Estimates from a network trained on simulations for possibly hypothetical materials

Formula; Functional; Remark; Electron barrier height [eV]
YP (100) [Fm-3m]/LaCuOSe (100) [P4/nmm] contact; ML-r²SCAN+rVV10 with HSE06 band edges; this method failed a lab check; 1.7